# Properties predicted by machine learning for materials that may not exist

Within ML-r2SCAN+rVV10, non-crystalline LaHfAlOx (La:Hf:Al = 45:29:26) (remark: a learned potential made the glass) is found to have a tensile modulus of 103 GPa. non-crystalline Ge–As–Te–S (33 at.% Ge, 13 at.% As, 15 at.% Te and 39 at.% S) was studied in ML-r2SCAN+rVV10 (remark: a learned potential made the glass), where its tensile modulus equals 23.9 GPa. non-crystalline Zr-Al-O-N (cation ratio Zr:Al = 57:43, N/(N+O) = 0.22) was studied in ML-r2SCAN+rVV10 (remark: a learned potential made the glass), where its tensile modulus equals 151 GPa. non-crystalline Co–N–H (67 at.% Co, 25 at.% N and 8 at.% H, mass density 2.915 g cm⁻³) was studied in ML-r2SCAN+rVV10 (remark: a learned potential made the glass), where its tensile modulus equals 292 GPa. Within ML-r2SCAN+rVV10, amorphous S85B15 oxide (remark: a learned potential made the glass) is found to have a tensile modulus of 41.0 GPa. amorphous As28Ag27Se45 was studied in ML-r2SCAN+rVV10 (remark: a learned potential made the glass), where its tensile modulus equals 29.7 GPa. non-crystalline HfSrLaSiOx (Hf:Sr:La:Si = 49:29:17:5) was studied in ML-r2SCAN+rVV10 (remark: a learned potential made the glass), where its tensile modulus equals 91 GPa. Within ML-r2SCAN+rVV10, non-crystalline Ge-Al-O-N (cation ratio Ge:Al = 59:41, N/(N+O) = 0.29) (remark: a learned potential made the glass) is found to have a tensile modulus of 122 GPa. Within ML-DFT-r2SCAN, a-Ni–Co–Fe–B (48 at.% Ni, 25 at.% Co, 20 at.% Fe and 7 at.% B) (remark: a learned potential made the glass; the modulus is about 15% above a fully relaxed glass's) is found to have a tensile modulus of 137 GPa. non-crystalline As–Sb–Te (60 at.% As, 5 at.% Sb and 35 at.% Te) was studied in ML-r2SCAN+rVV10 (remark: a learned potential made the glass), where its tensile modulus equals 22.9 GPa. Within ML-r2SCAN+rVV10, amorphous Si80Ba15Hf5 oxide (remark: a learned potential made the glass) is found to have a tensile modulus of 60 GPa. non-crystalline Ni–Nb–P (9 at.% Ni, 7 at.% Nb and 84 at.% P) was studied in ML-DFT-r2SCAN (remark: a learned potential made the glass; the modulus is about 15% above a fully relaxed glass's), where its tensile modulus equals 68 GPa. amorphous Hf96Fe4 oxide was studied in ML-r2SCAN+rVV10 (remark: a learned potential made the glass), where its tensile modulus equals 149 GPa. Within ML-r2SCAN+rVV10, non-crystalline SiC (atomic ratio Si:C = 62:38, mass density 2.402 g cm⁻³) (remark: a learned potential made the glass) is found to have a tensile modulus of 167 GPa. a-Ca–Zr–Ti (40 at.% Ca, 38 at.% Zr and 22 at.% Ti) was studied in ML-DFT-r2SCAN (remark: a learned potential made the glass; the modulus is about 15% above a fully relaxed glass's), where its tensile modulus equals 31.9 GPa. a-Ni–Au–Ca (62 at.% Ni, 26 at.% Au and 12 at.% Ca) was studied in ML-DFT-r2SCAN (remark: a learned potential made the glass; the modulus is about 15% above a fully relaxed glass's), where its tensile modulus equals 75 GPa. Within ML-r2SCAN+rVV10, non-crystalline Ga-Zn-In-O (cation ratio Ga:Zn:In = 36:35:29) (remark: a learned potential made the glass) is found to have a tensile modulus of 102 GPa. Within ML-DFT-r2SCAN, a-Fe–Ta–W (54 at.% Fe, 29 at.% Ta and 17 at.% W) (remark: a learned potential made the glass; the modulus is about 15% above a fully relaxed glass's) is found to have a tensile modulus of 159 GPa. Within ML-r2SCAN+rVV10, non-crystalline Ge–Te–Se (53 at.% Ge, 32 at.% Te and 15 at.% Se) (remark: a learned potential made the glass) is found to have a tensile modulus of 32.3 GPa. amorphous Hf67Mg18Nb11Al4 oxide was studied in ML-r2SCAN+rVV10 (remark: a learned potential made the glass), where its tensile modulus equals 140 GPa. Within ML-r2SCAN+rVV10, amorphous Hf67Ta22Zr11 oxide (remark: a learned potential made the glass) is found to have a tensile modulus of 138 GPa. amorphous Ta55Si29Mo9Hf7 oxide was studied in ML-r2SCAN+rVV10 (remark: a learned potential made the glass), where its tensile modulus equals 78 GPa. non-crystalline TiAlZnOx (Ti:Al:Zn = 64:22:14) was studied in ML-r2SCAN+rVV10 (remark: a learned potential made the glass), where its tensile modulus equals 127 GPa. non-crystalline tantalum calcium oxide (Ca/(Ta+Ca) = 0.16) was studied in ML-r2SCAN+rVV10 (remark: a learned potential made the glass), where its tensile modulus equals 87 GPa.